A fitted model's guesses for materials that may not exist (not simulated directly).

ML-r²SCAN shifted to the HSE06 gap gives Dy3Zr2O6Cl5 (C2/m, no. 12) a refractive index at 589 nm of 1.93.
ML-r²SCAN shifted to the HSE06 gap predicts that the radium lead tungsten oxide Ra2PbW2O9 (P212121, no. 19) has a refractive index at 589 nm of 2.10.
ML-r²SCAN shifted to the HSE06 gap gives BaPbSeIF (P4/nmm) a refractive index at 589 nm of 2.80.
ML-r²SCAN+U shifted to the HSE06 gap predicts that RaMn(SeO3)2 (P21/c) has a refractive index at 589 nm of 1.83.
ML-r²SCAN shifted to the HSE06 gap predicts that the cesium strontium protactinium oxide CsSr2PaO5 (Immm, no. 71) has a refractive index at 589 nm of 1.88.
ML-r²SCAN+rVV10 shifted to the HSE06 gap gives Ca12Cd4Se15S (Pm, no. 6) a refractive index at 589 nm of 2.46.
ML-r²SCAN shifted to the HSE06 gap gives Ba7Na7U7Sn3N25 (Imma, no. 74) a refractive index at 589 nm of 2.70.
ML-r²SCAN+rVV10 shifted to the HSE06 gap gives Pb4Fe2S4I5 (I4/m, no. 87) a refractive index at 589 nm of 3.15.
ML-r²SCAN+rVV10 shifted to the HSE06 gap predicts that C16H18Hf3N2O18P4 (P-1, no. 2) has a refractive index at 589 nm of 1.78.
ML-r²SCAN+U shifted to the HSE06 gap predicts that the cesium aluminum fluoride Cs3Al2F9 (P63/mmc, no. 194) has a refractive index at 589 nm of 1.46.
ML-r²SCAN+U shifted to the HSE06 gap gives the lithium manganese bromide Li6MnBr8 (I4/mmm, no. 139) a refractive index at 589 nm of 1.86.
ML-r²SCAN+rVV10 shifted to the HSE06 gap gives Au2In2TeS3 (C2, no. 5) a refractive index at 589 nm of 3.18.
ML-r²SCAN+rVV10 shifted to the HSE06 gap predicts that K2CaGeCl6 (P-1, no. 2) has a refractive index at 589 nm of 1.81.
ML-r²SCAN shifted to the HSE06 gap with spin–orbit coupling predicts that NdSc(BH4)6 (Fm-3, no. 202) has a refractive index at 589 nm of 1.75.
ML-r²SCAN shifted to the HSE06 gap predicts that EuMoO4Cl (P-1, no. 2) has a refractive index at 589 nm of 2.11.
ML-r²SCAN shifted to the HSE06 gap with spin–orbit coupling gives the rubidium manganese chloride RbMnCl3 (Cmcm, no. 63) a refractive index at 589 nm of 1.76.
ML-r²SCAN+rVV10 shifted to the HSE06 gap gives Y2BiB6Se18 (Pnma, no. 62) a refractive index at 589 nm of 3.09.
ML-r²SCAN shifted to the HSE06 gap predicts that Rb3Li7Hf3Zr3S17 (Cmcm) has a refractive index at 589 nm of 2.58.
ML-r²SCAN+U shifted to the HSE06 gap predicts that Li5IrBr2Cl6 (P-31m, no. 162) has a refractive index at 589 nm of 1.89.
ML-r²SCAN+U shifted to the HSE06 gap gives Mn2B2O7 (P21/c) a refractive index at 589 nm of 2.61.
ML-r²SCAN shifted to the HSE06 gap predicts that NaSrTiTaN4 (P-1, no. 2) has a refractive index at 589 nm of 2.47.
ML-r²SCAN shifted to the HSE06 gap predicts that CuInCaO2S (Cmcm) has a refractive index at 589 nm of 2.40.
ML-r²SCAN shifted to the HSE06 gap predicts that Cu3O2(SO4) (P31, no. 144) has a refractive index at 589 nm of 2.03.
ML-r²SCAN+rVV10 shifted to the HSE06 gap gives the rubidium potassium sulfide RbKS (Pnma, no. 62) a refractive index at 589 nm of 1.91.
ML-r²SCAN+U shifted to the HSE06 gap gives RbBa3CrFe3NiF21 (Imma, no. 74) a refractive index at 589 nm of 1.54.
ML-r²SCAN shifted to the HSE06 gap gives Hf2Mg2Tl2Cd8O15 (P-4, no. 81) a refractive index at 589 nm of 2.34.
ML-r²SCAN+U shifted to the HSE06 gap gives Sr3NdFe2Zr2O12 (P1) a refractive index at 589 nm of 2.10.
ML-r²SCAN shifted to the HSE06 gap predicts that HgZnTe2 (R3m) has a refractive index at 589 nm of 3.39.
ML-r²SCAN shifted to the HSE06 gap predicts that MgCu2TeO6 (P212121, no. 19) has a refractive index at 589 nm of 2.05.
ML-r²SCAN shifted to the HSE06 gap gives Na2S2O8 (P-1) a refractive index at 589 nm of 1.56.
ML-r²SCAN+U shifted to the HSE06 gap predicts that the indium tin oxide In2SnO4 (Fd-3m, no. 227) has a refractive index at 589 nm of 2.35.
ML-r²SCAN+U shifted to the HSE06 gap predicts that low-temperature clinopyroxene LiCrSi2O6 has a refractive index at 589 nm of 1.76.